Neural-network predictions for possibly hypothetical materials (not calculations):

Substitutional fluorine on the tellurium site in ordered Cd0.5Zn0.5Te (P3m1) (in the growth that favours it most) was studied in ML-r2SCAN+rVV10 with HSE06 band edges (remark: further charges may be stable), where its defect formation enthalpy with the Fermi energy at midgap equals 1.40 eV. Within ML-r²SCAN, Bi2AsS2 (P-1) is found to have a static dielectric constant κ of 36.2. Co2WGe (Fm-3m) was studied in ML-r²SCAN, where its mean linear CTE at 300 K equals 9.3 ppm/K. Within ML-r²SCAN, Y2IrPt3Si4(112) surface (P-4m2) is found to have an electron work function of 4.32 eV. Within ML-RPBE, FeIr2Cu(11-2) surface (C2/m) is found to have a RPBE adsorption energy of H of -0.48 eV. Within ML-r²SCAN, FeNi3(110) surface (Pm-3m) is found to have an electron work function of 4.44 eV. Ir(001) on La2SiO5(−101) (X1 oxyorthosilicate structure) was studied in ML-r2SCAN+rVV10 with HSE06 band edges, where its n-type Schottky barrier equals 3.43 eV. Within ML-r2SCAN+rVV10, ordered Ga0.2Al0.8Sb (Imm2) (at 300 K) is found to have a lattice thermal conductivity κ_pure of isotopically pure material of 39 W/(m·K). Y2Cr3O12 (Pbcn) was studied in ML-HSE, where its predicted E_gap equals 4.00 eV. KSiIO6 (P312) was studied in ML-HSE, where its predicted E_gap equals 4.94 eV. ZnGeSeI2Cl (P-3m1) was studied in ML-HSE, where its predicted E_gap equals 1.68 eV. Within ML-r2SCAN+rVV10 with HSE06 band edges, monolayer PtTe2 in contact with Sc(0001) (remark: this method failed a lab check) is found to have an n-type Schottky barrier of 1.00 eV. Sc3Ag2Zn7(0001) surface (R-3m) was studied in ML-RPBE, where its RPBE E_ad(OOH) equals 2.80 eV. Na2Ga2Te3Se (C2) was studied in ML-r2SCAN+rVV10, where its m_h* equals 0.57 mₑ. Within ML-r²SCAN, a-Fe51Ta10B39 (at.%) (remark: a learned potential made the glass) is found to have a mass per unit volume of 8.62 g/cc. Within ML-HSE, non-crystalline Ge27As7Se66 (at.%) (remark: a learned potential made the glass) is found to have a predicted energy gap excluding band tails of 2.28 eV. a solid solution of gallium in silver at a temperature of 600 K was studied in ML-r²SCAN, where its free energy of grain boundary segregation equals -0.19 eV. Substitutional nitrogen on the germanium site in ordered GeSe0.75S0.25 (P-1) was studied in ML-DD-RSH-CAM (remark: further charges may be stable), where its (0/−) CTL above the VBM equals 0.43 eV. The (011) surface of CaC2O4 (P21/c) (from the bulk band edges) was studied in ML-HSE, where its ionization energy equals 8.03 eV. Ti(0001)/α-cristobalite-structured SiO2(111) was studied in ML-r2SCAN+rVV10 (remark: this method failed a lab check), where its work of separation (WoS) equals 2.22 J m⁻². non-crystalline (MgO)0.876(La2O3)0.124 was studied in ML-r²SCAN (remark: a learned potential made the glass), where its form. energy equals -2.92 eV atom⁻¹. Within ML-r2SCAN+rVV10, monolayer SnSe2 in contact with Pd(100) is found to have an unrelaxed work of adhesion of 2.59 J m⁻². Within ML-r²SCAN, LaMg3Rh(010) surface (P2_1/m) is found to have a surface energy of 0.85 J m⁻². KCrP2O7(10-2) surface (P2_1/c) (from the bulk band edges) was studied in ML-r2SCAN+U, where its ionization energy equals 6.62 eV. I-42m Zr3GeO8(101) on P-4m2 HgCdTe2(001) [zincblende (100)] was studied in ML-r2SCAN+rVV10 with HSE06 band edges, where its valence band lineup (Zr3GeO8 measured from HgCdTe2) equals -2.75 eV. Within ML-r2SCAN+rVV10, non-crystalline Ga21Ge46Se33 (at.%) (remark: a learned potential made the glass) is found to have a modulus of elasticity of 60 GPa. Within ML-r²SCAN, MgNbF6 (R-3) is found to have a G of 22.5 GPa. Within ML-r2SCAN+rVV10, Ba4HfSe6 (R-3c) (at 300 K) is found to have a lattice thermal conductivity κ_pure of isotopically pure material of 1.22 W/(m·K). non-crystalline (SrO)0.64(SiO2)0.27(TiO2)0.09 was studied in ML-r²SCAN (remark: a learned potential made the glass), where its form. energy equals -3.20 eV atom⁻¹. Within ML-r²SCAN, Cu3Co5 (Cmmm) is found to have a G of 79 GPa. MnCuAl2(111) surface (P4/mmm) was studied in ML-r²SCAN, where its electron work function equals 4.60 eV. Paired Ir-on-Ni and Ni-on-Ir antisites in Ni2Ir (Cmcm) (charge: 0) was studied in ML-r²SCAN, where its energy cost of swapping two nearby atoms equals 0.10 eV.